Machine-learning estimates, not calculations

surrogate r2SCAN+rVV10 gives Zr3Al3C5 (0001) [P63/mmc] on a KZnF3 (100) [Pm-3m] substrate (remark: this method failed a lab check: work of separation) an ideal work of separation (W_sep) of 2.1 J m⁻².

surrogate r2SCAN+rVV10 predicts that Hf3Ge2 (100) [P4/mbm] on a LiF (100) [Fm-3m] substrate (remark: this method failed a lab check: work of separation) has an ideal work of separation (W_sep) of 0.8 J m⁻².

surrogate r2SCAN+rVV10 gives a film of CuPd (110) on Ni2B (101) (remark: this method has passed no lab check, and failed one on pairs that react) a separation work of 3.8 J m⁻².

surrogate r2SCAN+rVV10 gives LaTe (100) [Fm-3m] on a Ti5Al2C3 (0001) [R-3m] substrate an ideal work of separation (W_sep) of 1.9 J m⁻².

surrogate r2SCAN+rVV10 predicts that Y2C (0001) [R-3m] on a Nb3Au (111) [Pm-3n] substrate has an ideal work of separation (W_sep) of 2.7 J m⁻².

surrogate r2SCAN+rVV10 gives Fm-3m Yb(110) on Cmcm Ta3N5(001) (remark: this method failed a lab check: work of separation) an ideal work of separation (W_sep) of 2.6 J m⁻².

surrogate r2SCAN+rVV10 gives Fm-3m LaH2(111) on Pnnm RuAs2(010) (remark: this method failed a lab check: work of separation) an ideal work of separation (W_sep) of 1.9 J m⁻².

surrogate r2SCAN+rVV10 predicts that Cr (100) [Im-3m] on an AgAlS2 (110) [I-42d] substrate (remark: this method failed a lab check: work of separation) has an ideal work of separation (W_sep) of 1.8 J m⁻².

surrogate r2SCAN+rVV10 predicts that CdSnAs2 (101) [I-42d] on a BaZnO2 (10-10) [P3121] substrate has an ideal work of separation (W_sep) of 1 J m⁻².

surrogate r2SCAN+rVV10 gives Zn(0001) on CeO2(110) (fluorite structure) (remark: this method failed a lab check: a work of adhesion's change between two substrates) a separation work of 1.3 J m⁻².

surrogate r2SCAN+rVV10 gives PbSb2O6 (10-11) [P-31m] on a Ge (111) [Fd-3m] substrate an ideal work of separation (W_sep) of 1.6 J m⁻².

surrogate r2SCAN+rVV10 gives K2SO4 (100) [Pnma] on a Cu2ZnGeSe4 (103) [I-42m] substrate an ideal work of separation (W_sep) of 0.5 J m⁻².

surrogate r2SCAN+rVV10 predicts that MgF2 (110) [P42/mnm] on an Ar (111) [Fm-3m] substrate has an ideal work of separation (W_sep) of 0.1 J m⁻².

surrogate r2SCAN+rVV10 gives NbRh3 (100) [Pm-3m] on a Nb5Si3 (110) [I4/mcm] substrate an ideal work of separation (W_sep) of 4.6 J m⁻².

surrogate r2SCAN+rVV10 gives F-43m ZnTe(100) on P63/mmc GaS(0001) an ideal work of separation (W_sep) of 0.2 J m⁻².

surrogate r2SCAN+rVV10 gives Mo3Ga (111) [Pm-3n] on a Cd (10-11) [P63/mmc] substrate an ideal work of separation (W_sep) of 2.8 J m⁻².

surrogate r2SCAN+rVV10 gives Fm-3m NbN(100) on P-43m Cu3VSe4(110) (remark: this method failed a lab check: work of separation) an ideal work of separation (W_sep) of 1 J m⁻².

surrogate r2SCAN+rVV10 predicts that V3Ge (100) [Pm-3n] on an Ag (111) [Fm-3m] substrate has an ideal work of separation (W_sep) of 2.3 J m⁻².

surrogate r2SCAN+rVV10 predicts that La10Si8O3 (10-10) [P6/mmm] on a PrHg (111) [Pm-3m] substrate has an ideal work of separation (W_sep) of 1.7 J m⁻².

surrogate r2SCAN+rVV10 gives ZrSi2 (010) [Cmcm] on a NbTe2 (10-1) [C2/m] substrate an ideal work of separation (W_sep) of 1.5 J m⁻².

surrogate r2SCAN+rVV10 predicts that Nb2Se3 (10-1) [P21/m] on a V3Sb (110) [Pm-3n] substrate has an ideal work of separation (W_sep) of 2.9 J m⁻².

surrogate r2SCAN+rVV10 gives Li (100) [Im-3m] on a SrZrN2 (10-14) [R-3m] substrate (remark: this method failed a lab check: work of separation) an ideal work of separation (W_sep) of 1.2 J m⁻².

surrogate r2SCAN+rVV10 gives PtAl (110) [P213] on a Ca3AsN (100) [Pnma] substrate (remark: this method failed a lab check: work of separation) an ideal work of separation (W_sep) of 2.3 J m⁻².

surrogate r2SCAN+rVV10 gives MoB2 (10-14) [R-3m] on a CaH2 (011) [Pnma] substrate (remark: this method failed a lab check: work of separation) an ideal work of separation (W_sep) of 1.7 J m⁻².